Ti<sub>4</sub>Al<sub>5</sub>FeN<sub>8</sub> (space group No. 113) by ML-r2SCAN, from the Fermi surface => mean plasma frequency 2.41 eV
Ti(10-11) on a SrCN<sub>2</sub>(01-12) substrate, fit 4 by ML-r2SCAN+rVV10 with HSE06 band edges (remark: this method failed a lab check) => electron barrier 1.03 eV
Rb<sub>3</sub>ReO<sub>5</sub> (space group No. 113) by ML-r2SCAN0 => electronic permittivity 2.59
LaPt<sub>2</sub>(111)/SrTiO<sub>3</sub>(110) junction by ML-r2SCAN+rVV10 (remark: this method failed a lab check) => work of separation 2.04 J/m²
Al4Si4Os3Ru3 (space group I4/mmm) by ML-r2SCAN => estimated band gap 0.00 eV
Ra<sub>7</sub>SrGe<sub>8</sub>O<sub>24</sub> (space group No. 148) by ML-r2SCAN => formation energy -2.41 eV/atom
Fe<sub>2</sub>SrZnTe<sub>4</sub> (space group No. 111) by ML-r2SCAN+rVV10 => estimated band gap 0.45 eV
a-Hf<sub>2</sub>Ta<sub>2</sub>O<sub>9</sub>/GaSb interface by ML-r2SCAN with hybrid band edges (remark: a learned potential made the glass; this method failed a lab check) => electron barrier 1.72 eV
Ba2CuGe4 (space group Cmcm), (010) surface by ML-r2SCAN => work function 2.30 eV
CaFeTi2O6 (space group C2/c) by ML-r2SCAN+U and HSE06 => static dielectric constant 12.3
Y<sub>6</sub>Al<sub>2</sub>Tl<sub>2</sub>NiIr<sub>4</sub>(001) surface (space group No. 71) by ML-RPBE => adsorption energy of N by RPBE -0.82 eV
TiSi<sub>2</sub>(111) (Fddd) on a VFeSb(110) substrate by ML-r2SCAN+rVV10 with HSE06 band edges (remark: this method failed a lab check) => electron barrier 0.56 eV
Zn<sub>2</sub>Ni<sub>2</sub>O<sub>5</sub> (space group No. 8), for T = 300 K by ML-r2SCAN+U => isotopically pure lattice thermal conductivity 11.8 W/(m K)
Ca<sub>3</sub>Bi<sub>4</sub>(112) surface (space group No. 63) by ML-r2SCAN => work function 3.86 eV
NaAgO<sub>2</sub> (space group No. 194) by ML-r2SCAN, without spin-orbit coupling, over all directions => mean electron effective mass 0.72 m_e
stack with a mixed oxide of indium (75%) and yttrium (25%) between amorphous SiO<sub>2</sub> and amorphous HfO<sub>2</sub> by ML-r2SCAN (remark: a learned potential made the glass; this method failed a lab check; the HfO2 is largely crystalline) => threshold shift -0.210 V
CoAsS(010)/Bi<sub>12</sub>GeO<sub>20</sub>(100) junction by ML-r2SCAN+rVV10 with HSE06 band edges => valence offset (film less substrate) 0.96 eV
Na<sub>2</sub>AuAgH<sub>4</sub> (space group No. 2) by ML-r2SCAN => hole mass 0.64 m_e
Sr2CuAs2 (space group C2/m) by ML-HSE06 => estimated band gap 0.22 eV
SrPd (space group Cmcm), Pd and Sr on each other's sites, charge: 0 by ML-r2SCAN => energy to exchange two nearby atoms 4.30 eV
crystalline PdZn/a-ZrO<sub>2</sub> interface by ML-r2SCAN (remark: a learned potential made the glass; this method failed a lab check) => effective work function 4.31 eV
Zn<sub>0.875</sub>Mg<sub>0.125</sub>S<sub>0.6875</sub>Se<sub>0.25</sub>Te<sub>0.0625</sub>/In<sub>0.125</sub>Ga<sub>0.875</sub>As<sub>0.875</sub>Sb<sub>0.125</sub> heterojunction on GaAs(001) by ML-HSE06+SOC (remark: this method failed a lab check) => hole barrier from the first layer into the second -1.34 eV
Yb<sub>2</sub>Cd<sub>2</sub>O<sub>5</sub> (space group No. 33) by ML-r2SCAN => hole mass 3.5 m_e
Fr3RbAs4Br6Cl18 (space group C2/c) by ML-r2SCAN+rVV10 => hole mass 3.7 m_e